# Values estimated by a neural network

LaPt5 on AlGaN2(0001) was studied in ML-r2SCAN with HSE06 band edges (remark: this method failed a lab check), where its n-SBH equals 1.93 eV.

the CoAl/GaN(0001) interface was studied in ML-r2SCAN with HSE06 band edges (remark: this method failed a lab check), where its n-SBH equals 0.78 eV.

Within ML-r2SCAN with HSE06 band edges, the RhTe/3C-SiC(110) interface (remark: this method failed a lab check) is found to have an n-SBH of 0.59 eV.

Within ML-r2SCAN with HSE06 band edges, Pd on GaN(0001) (remark: this method failed a lab check) is found to have an n-SBH of 1.47 eV.

Within ML-r2SCAN with HSE06 band edges, the WRh$_{3}$/Si(100) interface, with segregated La (remark: this method failed a lab check) is found to have an n-SBH of 0.49 eV.

the VPd$_{3}$/ZnO(10-10) interface was studied in ML-r2SCAN with HSE06 band edges (remark: this method failed a lab check), where its n-SBH equals -0.13 eV.

the VNi$_{2}$/AlSb(001) interface was studied in ML-r2SCAN with HSE06 band edges (remark: this method failed a lab check), where its n-SBH equals 1.04 eV.

the Zr$_{2}$Si/BAs(110) interface was studied in ML-r2SCAN with HSE06 band edges (remark: this method failed a lab check), where its n-SBH equals 1.37 eV.

ErH2 on a F-terminated diamond (110) substrate was studied in ML-r2SCAN with HSE06 band edges (remark: this method failed a lab check; 4f levels left out), where its n-SBH equals 0.66 eV.

Within ML-r2SCAN with HSE06 band edges, Mn3Si on AlN(0001) (remark: this method failed a lab check) is found to have an n-SBH of 2.33 eV.

Within ML-r2SCAN with HSE06 band edges, AuSn on N-terminated diamond(111) (remark: this method failed a lab check) is found to have an n-SBH of 0.58 eV.

the V$_{3}$B$_{2}$/ZnO(0001) interface was studied in ML-r2SCAN with HSE06 band edges (remark: this method failed a lab check), where its n-SBH equals -0.65 eV.

ScPt3 on AlGaSb2(001) was studied in ML-r2SCAN with HSE06 band edges (remark: this method failed a lab check), where its n-SBH equals 0.50 eV.

the Zr$_{2}$Pd/AlGaN$_{2}$(0001) interface was studied in ML-r2SCAN with HSE06 band edges (remark: this method failed a lab check), where its n-SBH equals 1.28 eV.

Within ML-r2SCAN with HSE06 band edges, the NiZn/Ge(111) interface (remark: this method failed a lab check) is found to have an n-SBH of 0.58 eV.

Within ML-r2SCAN with HSE06 band edges, the WIr$_{3}$/AlP(110) interface (remark: this method failed a lab check) is found to have an n-SBH of 0.65 eV.

Within ML-r2SCAN with HSE06 band edges, the ScNiGa$_{2}$/ZnO(0001) interface (remark: this method failed a lab check) is found to have an n-SBH of -0.84 eV.

Within ML-r2SCAN with HSE06 band edges, the LaPt$_{5}$/AlGaN$_{2}$(000-1) interface (remark: this method failed a lab check) is found to have an n-SBH of 3.00 eV.

VPd2 on In2AsP(110) was studied in ML-r2SCAN with HSE06 band edges (remark: this method failed a lab check), where its n-SBH equals -0.02 eV.

Within ML-r2SCAN with HSE06 band edges, the PdSi/AlN(000-1) interface (remark: this method failed a lab check) is found to have an n-SBH of 2.29 eV.

the AuCu$_{3}$/ZnTe(001) interface was studied in ML-r2SCAN with HSE06 band edges (remark: this method failed a lab check), where its n-SBH equals 1.21 eV.

Within ML-r2SCAN with HSE06 band edges, Rh2Sb on O-terminated diamond(111) (remark: this method failed a lab check) is found to have an n-SBH of 3.94 eV.

Within ML-r2SCAN with HSE06 band edges, the YNi/Si(110) interface (remark: this method failed a lab check) is found to have an n-SBH of 0.42 eV.

the ScCu$_{2}$Ga/Si(100) interface was studied in ML-r2SCAN with HSE06 band edges (remark: this method failed a lab check), where its n-SBH equals 0.12 eV.